Estimated by a model fitted to DFT

estimated r²SCAN run on AlN [P63mc], B migration by the interstitial mechanism, wurtzite, charge +1 finished: migration barrier = 1.3 eV
estimated HSE06 run on monoclinic zirconium(IV) oxide [P2₁/c, monoclinic], Be–Ge complex (Be_{Zr}–Ge_{Zr}) finished: binding energy (positive if they attract) (Be_Zr(+1) + Ge_Zr(0) → Be_Zr–Ge_Zr(+1)) = 0.77 eV
ML-predicted HSE06 run on 4H-carborundum, As–Mg complex (As_{Si}–Mg_{Si}) finished: binding energy (positive if they attract) (As_Si(+1) + Mg_Si(0) → As_Si–Mg_Si(+1)) = 0.17 eV
estimated HSE06 run on zinc-blende InP [F-43m], interstitial Mn next to interstitial P finished: binding energy (positive if they attract) (Mn_i(0) + P_i(+1) → Mn_i–P_i(+1)) = 1.08 eV
ML-predicted r²SCAN run on orthorhombic NiSi (nickel monosilicide) [Pnma, orthorhombic], La–vacancy pair moving on the Ni sublattice, orthorhombic finished: migration barrier = 2.68 eV
ML-estimated HSE06 run on cubic CaF₂ (calcium difluoride) [Fm3̄m, cubic], Ga–Na complex (Ga_{F}–Na_{Ca}) (remark: shallow levels aren't counted) finished: transition level above valence band (+1/-1) = 5.31 eV
ML-HSE06 run on Ga2O3 [C2/m], Ta migration by the interstitial mechanism, β-phase, charge +1 finished: migration barrier = 1.3 eV
surrogate HSE06 run on sphalerite zinc monoselenide, Al–Si complex (Al_{Zn}–Si_{Zn}) finished: binding energy (positive if they attract) (Al_Zn(+1) + Si_Zn(+2) → Al_Zn–Si_Zn(+3)) = -0.62 eV
ML-HSE06 run on zinc-blende SiGe, defect pair of Sn replacing Ge and a vanadium interstitial defect, compositionally ordered alloy finished: binding energy (positive if they attract) (Sn_Ge(0) + vanadium_i(+2) → Sn_Ge–vanadium_i(+2)) = 0.14 eV
estimated r²SCAN run on hexagonal WSe₂ (tungsten(IV) selenide) [P6₃/mmc, hexagonal], P interstitial migration, bulk 2H, q=-1 finished: migration barrier = 1.2 eV
surrogate HSE06 run on 2H-moly disulfide, As–Ge complex (As_{Mo}–Ge_{Mo}) (remark: shallow levels aren't counted) finished: transition level above valence band (0/-1) = 0.16 eV
estimated HSE06 run on cubic gallium monophosphide, vacancy–Na complex (V_{Ga}–Naᵢ) (remark: shallow levels aren't counted) finished: transition level above valence band (-1/-2) = 0.46 eV